Hf3Te2(001) [I4/mmm] on top of LaCd(100) [Pm-3m]
functional: ML-r2SCAN+rVV10
remark: this method failed a lab check
work of separation: 1.5 J/m²

MoInO3 (space group P-1, No. 2)
functional: ML-DFT-r2SCAN
shear modulus: 52 GPa

AuCuTe3 (space group F222, No. 22)
functional: ML-DFT-r2SCAN
shear modulus: 11 GPa

Tl2MgS4 (space group P-3m1, No. 164), (0001)-oriented surface
functional: ML-DFT-r2SCAN
surface energy: 0.0 J/m2

Ti2TaC (space group P63/mmc)
functional: an ML model of the bands' velocities (r2SCAN, with PBEsol's spin-orbit correction)
plasma energy in r2SCAN: 4.0 eV

a-GeO2-Al2O3 (molar ratio 88.3:11.7)
functional: ML-r2SCAN+rVV10
remark: a learned potential made the glass
formation energy: -2.0 eV/atom

a-SiO2/a-HfO2 interface with P–Al oxide interlayer (cation ratio 75:25)
functional: ML-DFT-r2SCAN
remark: a learned potential made the glass; this method failed a lab check; the HfO2 is largely crystalline
threshold shift: -0.28 V

Au(001) on YB6(111) (calcium hexaboride structure)
functional: ML-r2SCAN+rVV10
remark: this method failed a lab check
work of separation: 1.9 J/m²